Machine-learned estimates follow: all values approximate what the named method would give, and none is a calculation or measurement. Some random noise has been added.

With the ML-DFT-r2SCAN functional, the dopant segregation energy (best interface site relative to the semiconductor interior, negative if the interface is preferred) for an interstitial Cu atom at the boundary between Si(110) and a film of ZrMo2 (remark: an idealized interface) works out to -2.3 eV.
Density functional theory with ML-DFT-r2SCAN puts the segregation energy (negative when the best interface site is more stable than a site inside the semiconductor) for a single C atom replacing Si at the buried interface of Pt2Ge (Fe2P type)-covered Si(100) (remark: an idealized interface) at -0.92 eV.
The ML-DFT-r2SCAN data give the best-site segregation energy for Rh2Ge on Si(100) with an extra S atom between lattice sites at the interface (remark: an idealized interface) as -2.0 eV.
Note on an interstitial Mo atom sitting between the CaSi film and the Ge(110) surface (remark: an idealized interface): interfacial dopant segregation energy with ML-DFT-r2SCAN is about -1.31 eV.
When interstitial Zr where Hf4CuSi4 meets Si(100) (remark: an idealized interface) is treated with ML-DFT-r2SCAN, the best-site segregation energy (interface minus semiconductor interior) is about -2.75 eV.
For reference, the ML-DFT-r2SCAN interfacial dopant segregation energy for an interstitial C atom at the interface of SiGe(100) with an overlayer of Ag (remark: an idealized interface) is -1.27 eV.
Next is the Pd_i defect at the interface of SiGe(100) with an overlayer of NbSi2 (CrSi2 type) (remark: an idealized interface), where ML-DFT-r2SCAN puts the segregation energy (minimum dopant energy over interface sites minus its energy within the semiconductor) at -1.57 eV.
When C on the Si sublattice at the junction of La0.9Ga0.1O1.5 and SiGe(100) (remark: an idealized interface; a learned potential made the glass) is treated with ML-DFT-r2SCAN, the interface segregation energy (referenced to the dopant inside the semiconductor, negative if the best interface site attracts it) is -1.2 eV.
For O at an interstitial site where YGa (relaxed from COD 2310244) meets Ge(100) (remark: an idealized interface), ML-DFT-r2SCAN gives the bulk-to-interface segregation energy as -2.85 eV.
Evaluating the segregation energy (dopant energy at the best interface site minus that inside the semiconductor) for the F interstitial where Zr0.7La0.3O1.85 meets Si(100) (remark: an idealized interface; a learned potential made the glass) with ML-DFT-r2SCAN gives about -1.49 eV.
The segregation energy per atom (most stable interface position minus a position inside the semiconductor) obtained with ML-DFT-r2SCAN for an interface between YSi and Ge(100) containing the Mg-on-Ge substitution (remark: an idealized interface) is about -2.01 eV.
Applied to the Al0.6Ti0.4O1.7/Si(100) interface with the Cr interstitial (remark: an idealized interface; a learned potential made the glass), ML-DFT-r2SCAN gives the segregation energy as -0.1 eV.
ML-DFT-r2SCAN puts the best-site segregation energy for a substitutional B atom at the interface between Ga and Si(100) (remark: an idealized interface) at -0.53 eV.
If you need the best-site segregation energy (interface minus semiconductor interior) for one Al atom in an interstitial position at the Li/Si(100) interface (remark: an idealized interface), ML-DFT-r2SCAN gives -2.15 eV.
Next is an extra B atom between lattice sites at an interface site in the RhSb (relaxed from COD 9009911)/Si(100) stack (remark: an idealized interface), where ML-DFT-r2SCAN puts the segregation energy per dopant atom at -2.58 eV.
System: As substituting for Si at the interface that Si(110) forms with ScGe (remark: an idealized interface); functional: ML-DFT-r2SCAN; interface segregation energy (lowest-energy interface site minus semiconductor bulk site): about -1.7 eV.
